# Surrogate-model predictions for materials that may not exist (not simulated directly)

ML-r²SCAN shifted to the HSE06 gap run on Li8Be5(BO3)6 (space group P-1) finished: absorption coefficient at 589 nm from direct transitions = 0.0 per μm
ML-r²SCAN shifted to the HSE06 gap run on Cs3Al3OSe4S (space group No. 2) finished: direct absorption edge (α = 10 μm⁻¹) = 4.87 eV
ML-r²SCAN+U shifted to the HSE06 gap run on YMnF6 (space group R-3) finished: absorption coefficient at 589 nm from direct transitions = 0.0 per μm
ML-r2SCAN run on SrMgIn2O5 (space group No. 63), absolute temperature 300 K finished: tunnelling contribution as a percentage of thermal conductivity = 9.6
ML-r²SCAN+U run on AsMn2FeSi2O9 (space group No. 5) finished: phonon free energy at 100 K = 78.0 meV per atom
ML-r2SCAN run on Ra2SiS4 (space group Pnma) finished: energy of the next conduction band above the lowest one = 0.09 eV
ML-r2SCAN run on Sc18Mo2PoO36 (space group No. 147), absolute temperature 300 K finished: percent 4-phonon contribution to τ⁻¹ of heat-carrying phonons = 8.3
ML-r2SCAN run on Ca5PtGa2 (space group No. 140) finished: ratio of absorption cross-section to particle volume for a small sphere suspended in water at wavelengths of 700 to 1350 nm = 7.21 μm²/μm³
ML-HSE06 run on Tm2As2O7 (space group Fd-3m) finished: sub-gap reflectivity R = 0.121
ML-r²SCAN+U run on Na2Co3V2O8(OH)2 (space group No. 12), absolute temperature 300 K finished: frequency below which phonons contribute 90% of κL = 172 cm^-1
ML-r²SCAN+U run on NiTi8O18 (space group No. 12), neutral vacancy on the O sublattice, at the O-rich extreme finished: ΔM_net = 1.10 Bohr magnetons
ML-HSE06 run on Cs3FeI3Cl2F (space group Pc) finished: energy advantage of parallel spin alignment over the best alternative arrangement = -5 meV per magnetic atom